ML estimates for known or invented materials (not simulated directly)

Calculations on Cmcm BaPdS2(010) on Pnnm OsSb2(110) with ML-r²SCAN+rVV10 with HSE06 band edges yield a barrier height for holes going from BaPdS2 to OsSb2 of -0.26 eV. With ML-DFT-r2SCAN, we obtain for the (111) surface plane of neodymium tantalum carbide (NdTa26C27) in Fm-3m, no. 225 a γ_surf of 2.88 J/m^2.